Approximate values from a learned model for possibly hypothetical materials (not first-principles results):

ML-HSE06 + spin-orbit coupling run on In0.25Al0.625Ga0.125N/Al0.5625Ga0.4375N on GaN(0001) (remark: this method failed a lab check) finished: E_v(In₀.₂₅Al₀.₆₂₅Ga₀.₁₂₅N) - E_v(Al₀.₅₆₂₅Ga₀.₄₃₇₅N) = 0.21 eV
ML-HSE06 + spin-orbit coupling run on AlAs0.8125P0.1875/Al0.25Ga0.75As0.8125Sb0.1875 on GaAs(001) (remark: this method failed a lab check) finished: E_v(AlAs₀.₈₁₂₅P₀.₁₈₇₅) - E_v(Al₀.₂₅Ga₀.₇₅As₀.₈₁₂₅Sb₀.₁₈₇₅) = -0.85 eV
ML-HSE06 + spin-orbit coupling run on InGaAs (In content 37.5%)–In₀.₅₆₂₅Al₀.₄₃₇₅As₀.₂₅P₀.₇₅ heterointerface grown on InP(110) (remark: this method failed a lab check) finished: E_v(In₀.₃₇₅Ga₀.₆₂₅As) - E_v(In₀.₅₆₂₅Al₀.₄₃₇₅As₀.₂₅P₀.₇₅) = 0.49 eV
ML-HSE06 + spin-orbit coupling run on In0.5625Al0.25Ga0.1875As/In0.6875Al0.0625Ga0.25P on AlSb(001) (remark: this method failed a lab check) finished: E_v(In₀.₅₆₂₅Al₀.₂₅Ga₀.₁₈₇₅As) - E_v(In₀.₆₈₇₅Al₀.₀₆₂₅Ga₀.₂₅P) = 0.14 eV